Surrogate-model predictions

GaAs (111)B on a trigonal Pr₂O₃ (0001) substrate / estimated r²SCAN+rVV10 / work of separation: 1.1 J/m²
Nb (100) on a Pt₂Ge (101̄1) substrate / estimated r²SCAN+rVV10 / work of separation: 5 J/m²
Ta₃Al₂C (100) on a TiW (100) [bcc (100)] substrate / estimated r²SCAN+rVV10 / work of separation: 5.5 J/m²
AlTi₄N₃ (0001) on a CuS (0001) substrate / estimated r²SCAN+rVV10 / work of separation: 5.3 J/m²
Pm-3m TiRu(111) on Pm-3m YMg(100) / estimated r²SCAN+rVV10 / work of separation: 3.9 J/m²
Zr (0001) on a CsAgO (110) substrate / estimated r²SCAN+rVV10 (remark: this method failed a lab check: work of separation) / work of separation: 2.2 J/m²
YGe₃ (010) on a LaRh₂ (100) substrate / estimated r²SCAN+rVV10 / work of separation: 3.8 J/m²
Ni (100) on a BaNiO₃ (112̄0) substrate / estimated r²SCAN+rVV10 (remark: this method failed a lab check: work of separation) / work of separation: 2 J/m²
LaRh₂ (100) on an As (0001) substrate / estimated r²SCAN+rVV10 / work of separation: 1.8 J/m²
Ag₂BaSnSe₄ (010) on a PbS (111) substrate / estimated r²SCAN+rVV10 / work of separation: 0.4 J/m²
TiRu (100) on a Nb₂Se₃ (101̄) substrate / estimated r²SCAN+rVV10 / work of separation: 2.5 J/m²
Pm-3m SmRh(110) on Pnma PdGe(111) / estimated r²SCAN+rVV10 / work of separation: 2.7 J/m²
Cu₃Sn (001) on a NaN₃ (011̄2) substrate / estimated r²SCAN+rVV10 (remark: this method failed a lab check: work of separation) / work of separation: 0.4 J/m²
VN (100) on a TlInSe₂ (211) substrate / estimated r²SCAN+rVV10 (remark: this method failed a lab check: work of separation) / work of separation: 0.7 J/m²
I41/a CaMoO4(001) on R-3c LaAlO3(11-20) / estimated r²SCAN+rVV10 / work of separation: 1 J/m²
β-Co (111) on a MgAl₂C₂ (101̄1) substrate / estimated r²SCAN+rVV10 (remark: this method failed a lab check: work of separation) / work of separation: 1.6 J/m²
NbAs (103) on a Th (110) substrate / estimated r²SCAN+rVV10 / work of separation: 2.8 J/m²
Bi₂O₂Te (103) on a LaLuO₃ (100) substrate / estimated r²SCAN+rVV10 / work of separation: 1.1 J/m²
P42/mnm IrO2(110) on Fm-3m CsF(100) / estimated r²SCAN+rVV10 (remark: this method failed a lab check: work of separation) / work of separation: 0.8 J/m²
Mo (110)–delafossite-structured PtCoO₂ (112̄0) interface / estimated r²SCAN+rVV10 (remark: this method has passed no lab check, and failed one on pairs that react) / work of separation: 3.9 J/m²
Mo (110) on a Sn (110) substrate / estimated r²SCAN+rVV10 / work of separation: 3 J/m²
Rh (111)–Ta-terminated ε-Fe2N-structured Ta₂N (101̄1) interface / estimated r²SCAN+rVV10 (remark: this method has passed no lab check, and failed one on pairs that react) / work of separation: 5.7 J/m²
hexagonal YSi₂ (101̄1) on a SrF₂ (111) substrate / estimated r²SCAN+rVV10 (remark: this method failed a lab check: work of separation) / work of separation: 0.5 J/m²
Fm-3m VN(100) on Pm-3m VIr3(100) / estimated r²SCAN+rVV10 / work of separation: 3.3 J/m²